ML-r2SCAN+rVV10 predicts that amorphous Ge0.24Se0.47S0.29 (remark: a learned potential made the glass) has a mass density of 3.50 g/cm3.
ML-r2SCAN predicts that amorphous In45Sn37Si12B6 oxide (remark: a learned potential made the glass) has a static dielectric constant ε_0 of 13.5.
ML-r2SCAN gives Y4ZrNiSe3 [I222] an estimated band gap of 0.00 eV.
ML-r2SCAN+rVV10 predicts that BL NiOI2 (remark: this method failed a lab check) has an energy per unit area required to separate the layers of 0.274 J m-2.